Estimates, from a fitted model

# ML-estimated melting temperature T_m [kelvin]; ML-estimated average volume per atom [Å³/atom]
V₈H₅Cl₃FNO (No. 2): 1266, 11.50
Ta₂SnPd: 1810, 17.69
ErCa₃Bi₇: 1098, 30.1
RbAg2Sb (Fm-3m): 907, 27.6
KN: 697, 21.9
Gd₂I₃: 1250, 36.6
TiIr2Al: 2308, 14.21
lithium aluminum disulfide (LiAlS₂): 1498, 19.69
Mn₂Pd₂Pt: 1693, 14.81
CrFe₇: 1592, 12.01
I2O7 (C2/c): 483, 14.37
Zn3(TaSe4)2: 1266, 24.3
MgBr3 (Pm-3m): 686, 27.8
CuGa: 760, 14.09
Tl₂PdI₆: 576, 37.2
Br2H5O: 304, 14.88
GaSiSe₃: 1013, 23.8
Zr₂AlCuSe₆: 1414, 23.1
BrI3Pd3Se: 789, 29.0
K₂TeC₃N₄: 466, 21.6
Bi₂Ir₃S₂: 1351, 19.85
RbMn₂I₃ (No. 63): 853, 36.8
K3LaBr6: 895, 36.8
SrCdSiSe4 (Ama2): 1252, 27.0
germanous chloride (GeCl₂): 415, 26.0
In₉Ir₈Sm₂₆: 1265, 26.9
EuTl: 1253, 31.0
TiPPt: 1717, 14.38
Pr₃Ge₂I₈Cl₉: 667, 35.1
PIn₂: 768, 24.3
Cd2Cu: 733, 18.13
Cr₃.₇Pt₀.₃: 1876, 12.24